These notes report only estimates from a machine-learned model of what the named methods would give, not calculations or measurements. Some random noise has been added.

Modelling the manganese-hydrogen pair (Mn_Si–H_i) in sinoite (Si2N2O) with ML-predicted hybrid DFT (HSE06), one finds that the E_bind (neutral pair from neutral constituents, isolated defects minus complex) is 4.7 eV.
Estimated binding energy (neutral pair from neutral constituents, isolated defects minus complex) for a chromium interstitial neighboring a chromium-on-gallium substitution in InGaZnO4 (No. 10, an ordered alloy) (ML-predicted hybrid DFT (HSE06)): 1.2 eV.
ML-predicted hybrid DFT (HSE06) binding energy (positive if they attract) (between neutral defects) for Mn replacing Hf complexed with a Fe interstitial defect in ferroelectric orthorhombic hafnium(IV) oxide: about 6.2 eV.
When substitutional yttrium on the indium site complexed with a gold interstitial in bixbyite In2O3 is treated with ML-predicted hybrid DFT (HSE06), the pairing energy for neutral pair from neutral constituents (energy released on pairing) is 0.1 eV.
Checked the ML-predicted hybrid DFT (HSE06) binding energy (positive if they attract) (between neutral defects) for a complex of a vanadium substitutional on B and an Y substitutional on B in zincblende boron nitride and got about 0.4 eV.
Question: For the (Fe_Mo + Si_S) complex in 2H-molybdenum(IV) sulfide (P6_3/mmc), what is the E_bind (positive if bound) for neutral defects in ML-predicted hybrid DFT (HSE06)? Answer: 1.73 eV.
The ML-predicted hybrid DFT (HSE06) prediction for the binding energy (positive if they attract) (between neutral defects) of S on O's site next to Y on Si's site in α-quartz SiO2 (P3221) is 0.8 eV.
When the H–Si complex (H(i)–Si(S)) in molybdenite (MoS2) (P6_3/mmc) is treated with ML-predicted hybrid DFT (HSE06), the binding energy (positive if they attract) (between neutral defects) is 2.4 eV.
Turning to the (Zn$_{i}$ + Ta$_{i}$) complex in GaP, the ML-predicted hybrid DFT (HSE06) association energy for neutral defects (positive means attraction) amounts to 0.6 eV.
For the binding energy (positive if they attract) (between neutral defects) of a boron–niobium defect pair (B_{Zr}–Nb_{Si}) in zircon-type ZrSiO₄, ML-predicted hybrid DFT (HSE06) yields about 5.6 eV.
The ML-predicted hybrid DFT (HSE06) prediction for the Eb for neutral defects (energy cost of separating the pair) of the Ni–Pt complex (Ni_C–Pt_i) in diamond (C) is about 6.7 eV.
